## SnPtTi (F-43m)
ML-r2SCAN meta-GGA results
n: 4.30

## Ca3Mg2FeHf6O18 (P-1), at T = 300 K
ML-r²SCAN+U results
anharmonic linewidth/frequency (heat-capacity-weighted, %): 2.92

## InScTe3 (Pnma)
ML-r²SCANh results
estimated E_g (with SOC): 1.35 eV

## Cs6Au2Br3Cl (C2/m)
ML-r²SCAN+rVV10 shifted to the HSE06 gap results
ideal solar cell efficiency for a 0.5 μm thick absorber with direct absorption only: 0.1 %

## Hf9Ga2C6 (P-31m)
ML-r2SCAN meta-GGA results
DOS at the Fermi level: 0.273 per eV per atom

## La2Ga6Te3S9 (P1)
ML-r²SCAN+rVV10 shifted to the HSE06 gap results
ideal solar cell efficiency for a 0.5 μm thick absorber with direct absorption only: 6.6 %

## RhNiSi2 (Fm-3m)
ML-DFT (PBEsol) results
E-modulus: 103 GPa

## Ge4NiPt2 (R-3m)
ML-r2SCAN meta-GGA results
650 nm reflectance: 60.8 %

## Ni3ZnTi2 (P2/m)
ML-r2SCAN meta-GGA results
net spin moment: 0.001 Bohr magnetons per atom

## CsHSeO4 (P21/c)
ML-r2SCAN meta-GGA results
e⁻ polaron eff. mass: 1.72 m_e

## C8H20BAgO4 (P21212)
ML-r²SCAN+rVV10 shifted to the HSE06 gap results
Abbe coefficient: 59.7

## AuMgMn2N (P4/mmm)
ML-r2SCAN meta-GGA results
633 nm reflectance: 46.6 %

## Yb4Bi3SbPt4 (P-3m1)
ML-r²SCAN+rVV10 results
lowest bulk plasmon energy: 13.6 eV

## orthorhombic CaAg(010)/cubic ZrN(100)
ML-r²SCAN+rVV10 results
contact potential difference (CPD): 0.64 eV

## Ga2Ir7Dy3 (R-3m)
ML-r2SCAN meta-GGA results
minimum unscreened ħω_p over polarizations: 1.97 eV

## Ce2Hf3AlZn11Ir2 (C2/c)
ML-r2SCAN meta-GGA results
minimum unscreened ħω_p over polarizations: 1.69 eV

## Ca2PdY (Fm-3m)
ML-r2SCAN meta-GGA results
E-modulus: 38.2 GPa

## PtY2Ge2 (P4/mbm)
ML-r2SCAN meta-GGA results
maximum ρλ over the transport axes: 39.0 ×10⁻¹⁶ Ω m²

## HfZr4ScNb15Ru9 (P3m1)
ML-r2SCAN meta-GGA results
resistivity scaling figure of merit ρλ for the best axis: 15.6 ×10⁻¹⁶ Ω m²

## Zn14Ca22Sr7 (P4mm)
ML-r2SCAN meta-GGA results
average volume per atom: 32.3 Å3/atom

## V2CaAg2RaO8 (P-3)
ML-r²SCAN shifted to the HSE06 gap results
static refractive index n(0): 2.02

## Be2ScCsCl8 (R-3)
ML-r²SCAN+rVV10 results
conduction-band effective mass parallel to the ab plane: 17.5 m_e

## AlIr2VB4 (Pmmm)
ML-r2SCAN meta-GGA results
magnetisation μ_0M: 0.009 T

## Au2Mg5O8 (I4/mmm)
ML-r2SCAN meta-GGA results
estimated E_g^dir: 1.78 eV